Output of a DFT surrogate for materials that may not exist:

Compound, Functional, Remark, Predicted band gap energy by the Tauc method [eV]
a-SiO2-Al2O3-B2O3 (molar ratio 60.1:21.7:18.2), ML-r2SCAN with HSE06's shift, a learned potential made the glass; this method failed a lab check, 6.93
non-crystalline Ge₃₉Sb₁₆Te₂₃S₂₂ (at.%), ML-r2SCAN with HSE06's shift, a learned potential made the glass; this method failed a lab check, 0.48
non-crystalline In₃₃Si₂₃Sb₂₃Se₂₁ (at.%), ML-r2SCAN with HSE06's shift, a learned potential made the glass; this method failed a lab check, 0.39
non-crystalline (TeO₂)₀.₅₆(TiO₂)₀.₄₄, ML-r2SCAN with HSE06's shift, a learned potential made the glass; this method failed a lab check, 3.59
non-crystalline (TiO₂)₀.₇₉₅(Al₂O₃)₀.₂₀₅, ML-r2SCAN with HSE06's shift, a learned potential made the glass; this method failed a lab check, 4.11
non-crystalline Si₃₂Sb₈N₆Te₅₄ (at.%), ML-r2SCAN with HSE06's shift, a learned potential made the glass; this method failed a lab check, 1.17
non-crystalline Ag₄Te₆₂Se₃₄ (at.%), ML-r2SCAN with HSE06's shift, a learned potential made the glass; this method failed a lab check, 0.50
non-crystalline (Bi₂O₃)₀.₇₃(TiO₂)₀.₁₉₈(La₂O₃)₀.₀₇₂, ML-r2SCAN with HSE06's shift, a learned potential made the glass; this method failed a lab check, 3.13